| compound | method | remark | density [g/cm³] |
|---|---|---|---|
| amorphous hafnium strontium oxynitride (Hf₀.₇₈Sr₀.₂₂O₀.₈₇₂N₀.₆₀₆) | ML-r2SCAN+rVV10 | a learned potential made the glass | 8.5 |
| amorphous Zn₀.₅₂Bi₀.₄₈O₁.₂₄ | ML-r2SCAN+rVV10 | a learned potential made the glass | 7.4 |